Calculated results with some random noise added

Compound & Space group & System & Theory & Remark & Result \\
\hline
alpha-gallium nitride & - & C_{Ga}–H_{i} center & approximate DFT-HSE06 & - & Eb (C_{Ga}^+1 + H_{i}^+1 ⇌ (C_{Ga}-H_{i})^+2, energy released on pairing) 1.29 eV \\
alpha-alumina & - & Zr_{Al}–Zr_{Al} center & approximate DFT-HSE06 & - & Eb (neutral pair from neutral constituents, energy released on pairing) 1.28 eV \\
HfSiO4 & I41/amd & N on O's site next to a vacancy of O & approximate DFT-HSE06 & the host may rearrange around N_O–v_O(+7); N_O–v_O(+7) may not be converged; N_O(+5) may not be converged; the host may rearrange around N_O(+5) & Eb (Fermi energy at the valence band edge, energy released on pairing) -1.77 eV \\
HfO2 (hafnium oxide) & Pca21 & N_{O}–Ta_{Hf} center & approximate DFT-HSE06 & some electrons of N_O–Ta_Hf(-8) may be the host's own; N_O–Ta_Hf(-8) may not be converged; some electrons of Ta_Hf(-5) may be the host's own; Ta_Hf(-5) may not be converged & Eb (N_{O}^-1 + Ta_{Hf}^-5 + 2 e⁻ ⇌ (N_{O}-Ta_{Hf})^-8, energy released on pairing) -0.84 eV \\
diamond-cubic Ge & Fd-3m & As on Ge's site next to P on Ge's site & approximate DFT-HSE06 & - & Eb (neutral pair from neutral constituents, energy released on pairing) 0.5 eV \\
HfZrO4 (HZO) & Pc & Ta_{Hf}–O_{i} center, ordered alloy structure & approximate DFT-HSE06 & the host may rearrange around Ta_Hf–O_i(-3) & Eb (Ta_{Hf}^-1 + O_{i}^-2 ⇌ (Ta_{Hf}-O_{i})^-3, energy released on pairing) -0.09 eV \\
rutile SnO2 & P42/mnm & N on O's site next to Sb on Sn's site & approximate DFT-HSE06 & N_O–Sb_Sn(+6) may not be converged; the host may rearrange around N_O–Sb_Sn(+6); N_O(+5) can rearrange into a lower defect; N_O(+5) may not be converged; the host may rearrange around N_O(+5) & Eb (Fermi energy at the valence band edge, energy released on pairing) -1.11 eV \\
bixbyite In2O3 & Ia-3 & F on O's site next to F on O's site & approximate DFT-HSE06 & - & Eb (neutral pair from neutral constituents, energy released on pairing) -0.06 eV \\
zinc-blende indium phosphide & - & Mg_{In}–Sn_{In} center & approximate DFT-HSE06 & - & Eb (Fermi energy at the valence band edge, energy released on pairing) 0.29 eV \\
beta-gallium oxide & - & Si_{Ga}–Ti_{Ga} center & approximate DFT-HSE06 & - & Eb (Fermi level at the host's own trapped hole's level, energy released on pairing) -0.14 eV \\
4H-silicon carbide & - & B_{Si}–Cl_{C} center & approximate DFT-HSE06 & - & Eb (B_{Si}^-1 + Cl_{C}^+1 ⇌ (B_{Si}-Cl_{C})^0, energy released on pairing) 1.71 eV \\
rutile titanium dioxide & P42/mnm & V_{O}–H_{i} center & approximate DFT-HSE06 & sensitive to the host's soft mode; the atom fills the vacancy & Eb (V_{O}^0 + H_{i}^0 ⇌ (V_{O}-H_{i})^0, energy released on pairing) 0.9 eV \\
zinc-blende cadmium telluride & - & P_{Te}–V_{Te} center & approximate DFT-HSE06 & the host may rearrange around P_Te(+1) & Eb (Fermi energy at the valence band edge, energy released on pairing) 0.48 eV \\
diamond cubic silicon & Fd-3m & C_{Si}–N_{i} center & approximate DFT-HSE06 & - & Eb (neutral pair from neutral constituents, energy released on pairing) 0.74 eV \\